rhombohedral ZrBaN2 (R-3m, #166), (11-23) facet; ML-r2SCAN; surface formation energy 0.63 J m-2
triclinic Pb2PaCeO7 (P-1, #2), (001) facet; ML-r2SCAN; surface formation energy 0.48 J m-2
orthorhombic SnZn3Zr2 (Fmmm, #69), (111) facet; ML-r2SCAN; surface formation energy 1.49 J m-2
monoclinic Nb14SrSe10S14 (C2, #5), (31-1) facet; ML-r²SCAN+rVV10; surface formation energy 0.83 J m-2
hexagonal InAuCa (P-6m2, #187), (21-30) facet; ML-r2SCAN; surface formation energy 0.89 J m-2
Al2TeSe (R3m), (11-23) surface; ML-r2SCAN; surface formation energy 0.43 J m-2
La2NiTi3 (R-3m), (12-32) surface; ML-r2SCAN; surface formation energy 1.12 J m-2
tetragonal TbNp2Te3 (P4/nmm, #129), (110) facet; ML-r²SCAN+rVV10; surface formation energy 0.66 J m-2
triclinic C19H14O2S3 (P-1, #2), (011) facet; ML-r²SCAN+rVV10; surface formation energy 0.11 J m-2
Ta2ZnGaNi6 (P4/mmm), (113) surface; ML-r2SCAN; surface formation energy 2.15 J m-2
rhombohedral ZrSrO3 (R-3, #148), (10-14) facet; ML-r2SCAN; surface formation energy 0.91 J m-2
hexagonal Tb3NSe3 (P6/m, #175), (10-10) facet; ML-r²SCAN+D4; surface formation energy 0.65 J m-2
tetragonal GaNbPt2 (P4/mmm, #123), (211) facet; ML-r²SCAN+rVV10; surface formation energy 2.14 J m-2
rhombohedral Sc3BiS6 (R3, #146), (12-32) facet; ML-r2SCAN; surface formation energy 0.57 J m-2
monoclinic Ir8Fe3 (C2/c, #15), (10-1) facet; ML-r²SCAN+rVV10; surface formation energy 3.11 J m-2
tetragonal BiIn2La (P4/mmm, #123), (112) facet; ML-r2SCAN; surface formation energy 0.59 J m-2
triclinic MnLa7Sb8O8N16 (P1, #1), (001) facet; ML-r2SCAN; surface formation energy 1.00 J m-2
orthorhombic Ga4Te3 (Pnnm, #58), (101) facet; ML-r²SCAN+rVV10; surface formation energy 0.44 J m-2
CoTiNbO6 (P42nm), (100) surface; ML-r²SCAN+U; surface formation energy 1.22 J m-2
triclinic TaBiO4 (P-1, #2), (001) facet; ML-r2SCAN; surface formation energy 0.72 J m-2
NiAsS (P21/c), (100) surface; ML-r²SCAN+rVV10; surface formation energy 0.64 J m-2
monoclinic UBa4C4 (C2, #5), (110) facet; ML-r2SCAN; surface formation energy 0.38 J m-2
Na2WO4 (Fddd), (111) surface; ML-r²SCAN+D4; surface formation energy 0.36 J m-2
tetragonal Ga2RaO2 (I4/mmm, #139), (103) facet; ML-r²SCAN+rVV10; surface formation energy 0.57 J m-2
tetragonal Cd2PCl (I-42d, #122), (114) facet; ML-r2SCAN; surface formation energy 0.38 J m-2
cubic VTi7N8 (Fm-3m, #225), (110) facet; ML-r2SCAN; surface formation energy 2.79 J m-2
monoclinic CrAg5F8 (P21/c, #14), (001) facet; ML-r2SCAN; surface formation energy 0.41 J m-2
orthorhombic ZrSi (Cmcm, #63), (010) facet; ML-r²SCAN+rVV10; surface formation energy 2.22 J m-2
tetragonal Ga2ZnSiAs4 (I-4, #82), (110) facet; ML-r2SCAN; surface formation energy 0.76 J m-2
cubic Be4PtLi (F-43m, #216), (211) facet; ML-r2SCAN; surface formation energy 2.07 J m-2
BeTe (P63mc), (11-20) surface; ML-r²SCAN+rVV10; surface formation energy 0.51 J m-2
monoclinic SrIn7Zn2Ir4Co6 (C2/m, #12), (001) facet; ML-PBEsol; surface formation energy 1.04 J m-2